compound	space group	method	predicted VBM–CBM gap [eV]
triclinic CaZnC8O8N12H20F4	P-1	ML-HSE06+D3	6.3
orthorhombic Li3Sn2AgS4 (lithium tin silver sulfide)	Pmc21	ML-evGW0	2.4
AgNaBa7Al12O24Te	R3m	ML-DD-r2SCANH with spin-orbit coupling	3.3
rhombohedral Ti2(OH)3Cl	R32	ML-HSE06 hybrid DFT	2.2
orthorhombic Ra2SrTi3O9 (radium strontium titanium oxide)	Cmm2	ML-HSE06 hybrid DFT	3.4
monoclinic In4SiO8	C2/m	ML-HSE06 hybrid DFT	2.9
Ni2CaBi2	P4/nmm	ML-HSE06 with spin-orbit coupling	0.0
rhombohedral ZnSn2As2 (zinc tin arsenide)	R-3m	ML-HSE06 hybrid DFT	0.0
Hf2ZnGa4TeS12	C2	ML-HSE06 hybrid DFT	1.6
triclinic HfP2Se6	P1	ML-HSE06 hybrid DFT	2.2
RbHf2(PO4)3	R-3c	ML-HSE06 hybrid DFT	7.1
orthorhombic HgMnYbO4 (mercury manganese ytterbium oxide)	Imma	ML-HSE06 hybrid DFT	2.1